Machine-learning estimates, not calculations

{"formula": "diamond cubic Si", "case": "vanadium substitutional neighboring an interstitial Li atom", "xc": "ML-estimated HSE06 hybrid DFT", "remark": "shallow levels aren't counted", "ε(+1/0) − Ev [eV]": 0.51}
{"formula": "monoclinic ZrO2", "case": "interstitial C next to interstitial Co", "xc": "ML-HSE06", "remark": "shallow levels aren't counted", "transition level above valence band (0/-1) [eV]": 3.37}
{"formula": "monoclinic HfO2", "sg": "P21/c", "case": "Al_Hf-Se_O pair", "xc": "ML-estimated HSE06", "remark": "shallow levels aren't counted", "ε(+7/+5) − E_V [eV]": 0.54}
{"formula": "4H-SiC", "sg": "P63mc", "case": "Ba on Si's site next to Ti on Si's site", "xc": "estimated HSE06", "remark": "shallow levels aren't counted", "+1/0 ionization level above the VBM [eV]": 0.51}
{"formula": "alpha-Al2O3", "sg": "R-3c", "case": "Cu_Al-Cl_i pair", "xc": "ML-predicted HSE06", "remark": "shallow levels aren't counted", "thermodynamic +3/+2 level above the valence band [eV]": 0.12}
{"formula": "hafnon, HfSiO4", "case": "first-neighbour pair formed by substitutional La on the Hf site and a single C atom replacing Si", "xc": "ML-HSE06", "remark": "shallow levels aren't counted", "transition level above valence band (-1/-3) [eV]": 6.18}
{"formula": "β-Ga2O3", "case": "S occupying one O site directly beside an interstitial Ni atom", "xc": "ML-HSE06", "remark": "shallow levels aren't counted", "+2/+1 ionization level above the VBM [eV]": 2.53}
{"formula": "tetragonal SrTiO3", "sg": "I4/mcm", "case": "Be at a Sr site paired with an O_i interstitial", "xc": "estimated HSE06", "remark": "shallow levels aren't counted", "E(0/-2) − E_VBM [eV]": 2.13}
{"formula": "CuAu-I ordered InGaAs2", "case": "Cd-on-In substitution with a single In atom replacing As as its nearest neighbour, an ordered alloy", "xc": "surrogate HSE06", "remark": "shallow levels aren't counted", "thermodynamic charge transition level (0/-1) from the valence band [eV]": 0.56}
{"formula": "rutile TiO2", "case": "complex of a Hf_Ti substitution and La at a Ti site", "xc": "ML-predicted HSE06", "remark": "shallow levels aren't counted", "+1/0 level relative to the VBM [eV]": 0.4}
{"formula": "germanium", "case": "In on the Ge sublattice with substitutional Al on the Ge site as its nearest neighbour", "xc": "ML-predicted HSE06", "remark": "shallow levels aren't counted", "E(-1/-2) − E_VBM [eV]": 0.37}
{"formula": "wurtzite AlN", "sg": "P63mc", "case": "Co_i defect adjacent to In at a site normally held by Al", "xc": "ML-HSE06", "remark": "shallow levels aren't counted", "thermodynamic +3/+2 level above the valence band [eV]": 0.13}
{"formula": "zinc-blende GaAs", "case": "defect pair of Be on the Ga site and interstitial vanadium", "xc": "ML-estimated HSE", "remark": "shallow levels aren't counted", "(+/0) defect level above the top of the valence band [eV]": 0.76}
{"formula": "quartz (SiO2)", "sg": "P3221", "case": "single Be interstitial in the first coordination shell of Hf occupying one Si site", "xc": "ML-HSE06", "remark": "shallow levels aren't counted", "ε(+2/0) referenced to the valence band edge [eV]": 4.78}
{"formula": "InGaZnO4", "sg": "P2/m", "case": "B occupying one Ga site immediately neighbouring substitutional O on the Ga site, an ordered alloy", "xc": "ML-predicted HSE06", "remark": "shallow levels aren't counted", "ε(+2/+1) − E_V [eV]": 0.71}
{"formula": "β-Si3N4", "case": "interstitial Li next to interstitial O", "xc": "ML-HSE06", "remark": "shallow levels aren't counted", "transition level above valence band (+1/-1) [eV]": 1.67}
{"formula": "wurtzite GaN", "case": "nearest-neighbour configuration of a single Ni atom replacing Ga and B occupying one Ga site", "xc": "surrogate HSE06", "remark": "shallow levels aren't counted", "+1/0 level, VBM-referenced [eV]": 0.29}
{"formula": "2H-WSe2", "sg": "P63/mmc", "case": "B at a site normally held by W paired with O occupying one Se site at nearest-neighbour distance", "xc": "surrogate HSE06", "remark": "shallow levels aren't counted", "-1/-2 level, VBM-referenced [eV]": 0.65}
{"formula": "zinc-blende ZnS", "case": "K substituting for Zn next to interstitial Mn", "xc": "ML-estimated HSE06", "remark": "shallow levels aren't counted", "+1/0 charge-state transition energy above the VBM [eV]": 1.53}
{"formula": "wurtzite ZnO", "sg": "P63mc", "case": "nearest-neighbor pair of an extra, interstitial Li atom and Ta at a Zn site", "xc": "ML-HSE06", "remark": "shallow levels aren't counted", "+3/+2 charge-state transition energy above the VBM [eV]": 1.72}
{"formula": "HfZrO4", "sg": "Pc", "case": "Ti at a site normally held by Zr next to C substituting for O, an ordered alloy", "xc": "surrogate HSE06", "remark": "shallow levels aren't counted", "transition level above valence band (-2/-3) [eV]": 4.83}
{"formula": "rutile GeO2", "sg": "P42/mnm", "case": "Sr on Ge's site next to interstitial Li", "xc": "surrogate HSE06", "remark": "shallow levels aren't counted", "position of the +1/0 level above the VBM [eV]": 0.83}
{"formula": "cubic Y2O3", "sg": "Ia-3", "case": "Ti at a site normally held by Y and Be substituting for Y on neighbouring sites", "xc": "ML-predicted HSE06", "remark": "shallow levels aren't counted", "location of ε(-1/-2) above the valence band edge [eV]": 5.16}
{"formula": "2H-WS2", "case": "P_S-Ta_W pair", "xc": "ML-estimated HSE06", "remark": "shallow levels aren't counted", "thermodynamic charge transition level (-1/-2) from the valence band [eV]": 0.86}
{"formula": "bulk hexagonal BN", "case": "gallium atom occupying a nitrogen site paired with a vacant boron site", "xc": "ML-estimated HSE06", "remark": "shallow levels aren't counted", "location of ε(+1/0) above the valence band edge [eV]": 2.23}
{"formula": "c-In2O3", "case": "F on O's site next to Re on In's site", "xc": "ML-predicted HSE06", "remark": "shallow levels aren't counted", "ε(+2/+1) referenced to the valence band edge [eV]": 2.45}
{"formula": "hexagonal La2O3", "case": "Ge on La's site next to P on O's site", "xc": "estimated HSE06", "remark": "shallow levels aren't counted", "+6/+4 charge-state transition energy above the VBM [eV]": 1.93}
{"formula": "rutile SnO2", "sg": "P42/mnm", "case": "substitutional C on the O site with one Sr atom in place of a host Sn atom as its nearest neighbour", "xc": "ML-HSE06", "remark": "shallow levels aren't counted", "transition level above valence band (+4/+2) [eV]": 1.57}
{"formula": "C", "sg": "Fd-3m", "case": "nearest-neighbour configuration of the Sb-on-C substitution and substitutional Mg on the C site", "xc": "surrogate HSE06", "remark": "shallow levels aren't counted", "0/-1 level, VBM-referenced [eV]": 3.69}
{"formula": "orthorhombic Si2N2O", "case": "Be on Si's site next to a vacancy of N", "xc": "surrogate HSE06", "remark": "shallow levels aren't counted", "+2/+1 ionization level above the VBM [eV]": 0.27}
{"formula": "zinc-blende CdTe", "case": "Mg on Cd's site next to interstitial F", "xc": "ML-predicted HSE06", "remark": "shallow levels aren't counted", "+1/-1 charge-state transition energy above the VBM [eV]": 0.23}